MgRh2Ga2 (P4/mbm) | ML-DFT (r2SCAN) | formation energy per atom: -0.64 eV atom⁻¹
non-crystalline Si22.7Mg16.1Ti2.5O43.5N15.3 | ML-DFT (r2SCAN) (remark: a learned potential made the glass) | formation energy per atom: -2.42 eV atom⁻¹